Surrogate-model predictions

crystal & space group & system & functional & result \\
\hline
4H-SiC & P63mc & nearest-neighbor pair of an In atom occupying a Si site and As replacing a Si atom & ML-predicted HSE06 & complex binding energy with E_F at the valence band's top 0.08 eV \\
alpha-quartz SiO2 & P3221 & 1NN complex of substitutional Mg on the Si site with Be occupying one Si site & estimated HSE06 & reaction energy gain for Be_Si(-2) + Mg_Si(-2) → Be_Si–Mg_Si(-4) -2.76 eV \\
2H-AlN & - & C_N-Sn_Al pair & ML-HSE06 & defect-pair binding energy for C_N(-1) + Sn_Al(-1) → C_N–Sn_Al(-2) -0.07 eV \\
zinc-blende GaAs & - & C on Ga's site next to Si on Ga's site & ML-predicted HSE06 & binding energy (positive if they attract) (C_Ga(+1) + Si_Ga(+1) → C_Ga–Si_Ga(+2)) -0.2 eV \\
crystalline InGaZnO4, with Ga and Zn ordered in rows & - & tin substituting for zinc beside a silver atom occupying an indium site & estimated HSE06 & neutral-state association energy 5.11 eV \\
bixbyite In2O3 & - & Mg at a site normally held by In immediately neighbouring La on the In sublattice & estimated HSE06 & binding energy with pair and constituents neutral 0.34 eV \\
HfZrO4 & Pc & one Ta atom in place of a host Zr atom paired with the C_O substitutional defect at nearest-neighbour distance, an ordered alloy & ML-predicted HSE06 & complex binding energy, C_O(-2) + Ta_Zr(-1) → C_O–Ta_Zr(-3) 0.31 eV \\
2H-WSe2 & P63/mmc & Al on W's site next to Cu on W's site & ML-estimated HSE06 & binding energy evaluated at mid-gap 0.31 eV \\